Estimates, from a fitted model

Columns: ML-estimated lattice parameter c [Å]; ML-estimated hardness [gigapascals]; ML-estimated thermal conductivity [W/m·K]
tetragonal SrAu3.22Ge0.78 (I4/mmm) is 7.54 2.45 31.0
hexagonal Tm3WCl3O6 (P6_3/m) is 5.24 5.1 1.66
tetragonal Li3GeF7 (P4/mbm) is 6.40 2.14 2.46
trigonal Se0.95S0.05 (P3_121) is 5.80 0.62 1.15
tetragonal PtCr4Al8 (I4/mmm) is 8.43 5.7 8.7
P4/mmm Zn0.22Ni0.666Co0.074Pt1.04 is 7.86 3.05 55
hexagonal SrZnGe (P-6m2) is 6.93 3.04 2.91
hexagonal LuZnSi (P6/mmm) is 5.51 5.0 16.0
tetragonal PrSeF (P4/nmm) is 7.40 3.98 2.56
hexagonal Zn0.4Co0.6S (P6_3mc) is 11.24 2.86 4.85
tetragonal KPbO (I4/mmm) is 10.24 1.45 10.0
tetragonal Sr(BC)2 (I4/mcm) is 6.03 7.5 27.0
trigonal K2MnCoGe2O8 (P-3m1) is 7.64 4.93 1.99
tetragonal Cs2YbBr4 (I4/mmm) is 16.68 0.59 0.65
rhombohedral Bi0.6Sb0.4 (R-3m) is 16.66 0.303 9.9
hexagonal Y5Si2.6Ge0.4 (P6_3/mcm) is 7.05 5.4 1.80
rhombohedral YSiC2 (R-3m) is 13.82 12.0 24.0
rhombohedral Rb3Zr7CCl20 (R-3c) is 17.33 1.97 0.87
R-3 Na3LaCl6 is 13.69 0.80 1.12
tetragonal Pr0.69Y0.31PO4 (I4_1/amd) is 7.76 6.7 4.16
tetragonal La0.392Lu0.588Bi0.02VO3.2S0.8 (I4_1/amd) is 9.60 5.5 3.09
rhombohedral Fe0.24Pb0.5225Tl0.0275Bi2.15Be4 (R-3m) is 13.72 3.15 3.89
P63/mmc AuPbSm is 7.65 2.72 1.74
I4/mmm Ce0.05Zr1.95Bi is 9.96 3.86 5.4
hexagonal TmCuZn (P6_3/mmc) is 5.07 3.65 25.5
rhombohedral Li0.99Na0.01NbIn0.01O3 (R3c) is 15.14 6.5 4.22
tetragonal ErCu3.16Ga8.84 (I4/mmm) is 9.42 4.94 33.6
tetragonal V7.2Pt0.8Ru (I4/mmm) is 6.83 6.7 20.4
hexagonal ReNi0.24Rh2.76 (P6_3/mmc) is 7.32 4.39 45.1
P6/mmm Ni0.056Mg0.644Al0.15Li0.15B2 is 5.15 18.6 44.3
tetragonal KAgIr2 (P4/mmm) is 9.38 3.65 18.6
tetragonal Nd2Si5Mo3 (P4/mnc) is 6.11 8.7 7.1